Every entry in this file is a machine-learned estimate of what the listed functional would return, not a calculated or measured result. Some random noise has been added.

ML-r2SCAN+rVV10 | the Co(0001)/rock salt-type BaO(001) boundary decorated with N at an areal density of 9.2 nm^-2 (remark: this method failed a lab check: a work of adhesion's change between two substrates) | relaxed separation work | about 1.26 J/m²
If you need the relaxed work of separation (impurity left on the energetically preferred surface) for the interface between Sb(0001) and Re-ended rhenium diboride-type ReB2(0001) containing Ti impurities at 1.3e15 cm⁻² (remark: this method has passed no lab check, and failed one on pairs that react), ML-r2SCAN+rVV10 gives 2.67 J/m2.
Property: relaxed work of separation (impurity left on the energetically preferred surface); system: LaAlO3(10-10) (rhombohedral perovskite structure) covered first with a sheet density of 2.9e14 N atoms per cm² and then with Ru(0001) (remark: not checked against measurements); ML-r2SCAN value: 0.8 J/m2.
[ML-r2SCAN] The relaxed adhesion energy (work per area to split the interface, minimized over which surface keeps the impurity) for the interface between Ni(001) and SrO-ended cubic perovskite-type SrTiO3(001) containing Mg at an areal density of 11.9 nm^-2 (remark: not checked against measurements) is 0.56 J/m².
For V(110)/Mn5Si3-type Ti5Si3(10-10) with 7.9 atoms/nm² of Cr between film and substrate (remark: not checked against measurements), we find the ML-r2SCAN relaxed separation work to be 3.9 J/m².
The predicted work of separation (relaxed separated slabs minus the joined interface, per unit area, with the impurity on its preferred side) for an interface holding Cl at a dose of 1.1e15 cm^-2 between Li(110) and Mo2C(111) (ζ-Fe2N structure) (remark: this method has passed no lab check, and failed one on pairs that react), using ML-r2SCAN+rVV10, is about 1.1 J/m².
The entry for the Hf(0001)/LiCl(001) (rock salt structure) junction incorporating 3.9 atoms/nm² of Mn (remark: not checked against measurements) records the ML-r2SCAN interfacial work of separation (both surfaces relaxed, impurity retained by the one that binds it more strongly) as about 0.6 J/m2.
System: the Ga(010)/NiSi2(110) (fluorite structure) boundary decorated with C at 1.38 monolayer coverage (remark: not checked against measurements); functional: ML-r2SCAN; impurity-modified work of separation: 0.8 J/m².
In ML-r2SCAN+rVV10, the relaxed film-substrate work of separation associated with a film of Cr(110) on TaN(001) (rock salt structure) with a sheet density of 8.7e14 N atoms per cm² at the interface (remark: this method has passed no lab check, and failed one on pairs that react) is about 2.89 J/m2.
Going by ML-r2SCAN, the relaxed separation work (lower of the values for leaving the impurity on the film or on the substrate) for MgO(001) (rock salt structure) coated with CoAl(110), with 0.70 ML of N at the boundary (remark: not checked against measurements) should be 1.53 J/m2.
Going by ML-r2SCAN, the work of separation for a layer of NiAl(110) on a substrate of N-ended TaN(11-21) (ε-TaN structure) with 8.6e14 atoms/cm² of B sandwiched between them (remark: not checked against measurements) should be 3.06 J/m².
This section concerns the interface between In(101) and VSi-ended A15-type V3Si(001) containing N impurities at 1.1e15 cm⁻² (remark: not checked against measurements), whose relaxed separation energy per unit area in ML-r2SCAN is 0.60 J/m².
The short answer is that the ML-r2SCAN+rVV10 relaxed separation energy per unit area for Au(111) deposited over an amount of N equivalent to 1/2 ML on C49-type TiSi2(111) (remark: this method has passed no lab check, and failed one on pairs that react) is 1.20 J/m2.
Applied to Rh(001) in contact with zircon-type ScPO4(100) across an interface containing 12.3 atoms/nm² of Mg (remark: this method failed a lab check: a work of adhesion's change between two substrates), ML-r2SCAN+rVV10 gives the relaxed work of separation (cost per unit area of detaching the film, with the impurity on the more favourable face) as 1.10 J/m².
Question: For an interface holding 8.4e14 Ti atoms per square centimetre between Pt(111) and baddeleyite-type ZrO2(001) (remark: not checked against measurements), what is the interfacial work of separation in ML-r2SCAN? Answer: 1.6 J/m².
Density functional theory with ML-r2SCAN+rVV10 puts the relaxed separation energy per unit area for the Au(001)/NaF(001) (rock salt structure) boundary decorated with 14.4 atoms/nm² of H (remark: this method failed a lab check: a work of adhesion's change between two substrates) at 0.25 J/m².
